Estimates for ideal, clean interfaces

* BaTiO3(110) (P4mm)/Rb2HgO2(001) (I4/mmm) interface: ML-estimated r2SCAN+rVV10 interfacial work of separation 0.31 J m-2
* Lu(0001) (P6_3/mmc)/PtGeSe(010) (Pca2_1) interface: ML-estimated r2SCAN+rVV10 (remark: this method failed a lab check: work of separation) interfacial work of separation 2.89 J m-2